Estimates, from a fitted model

For each compound: ML-estimated volume per atom [Å³ per atom]; ML-estimated formation enthalpy [eV per atom]; ML-estimated melting point T_m [K]
HgFClO4 (space group Pbcm) | 14.68, -0.44, 440
FePd2.76Zn0.24 | 14.19, -0.20, 1500
Ag6BrNF4 | 16.57, -0.72, 760
LaTmZn2P2O2 | 17.24, -2.08, 1900
Mn5H4CF | 9.33, -0.41, 1200
Cs2YAgH6 | 18.05, -0.35, 850
LiH12NS2O14 | 9.74, -1.19, 450
Ca7Co6Sn23 | 22.9, -0.39, 980